Estimated by a model fitted to DFT

Crystal	Space group	Case	Theory	Pair binding energy (positive means attraction) for neutral defects [eV]
polar orthorhombic hafnium(IV) oxide	Pca2_1, orthorhombic	complex formed by Hf-site Ag and Hf-site Sc	estimated HSE06	0.76